Estimated by a model fitted to DFT

Compound	Space group	System	Functional	Remark	Result
diamond (carbon)	-	tin–platinum complex (Sn_C–Pt_C)	ML-estimated HSE06	shallow levels aren't counted	(1+/0) donor level below the conduction band 3.79 eV
alpha-alumina	R-3c, rhombohedral	tin–silicon complex (Sn_Al–Si_O)	ML-estimated HSE06	shallow levels aren't counted	(3+/1+) transition level below the conduction band 5.49 eV
wurtzite beryllium oxide	P6_3mc, hexagonal	niobium–sodium complex (Nb_Be–Na_Be)	ML-estimated HSE06	shallow levels aren't counted	(1+/0) donor level below the conduction band 5.46 eV
2H-WS2	P63/mmc	interstitial Na next to interstitial W	ML-predicted HSE06	shallow levels aren't counted	(1+/0) donor level below the conduction band 0.64 eV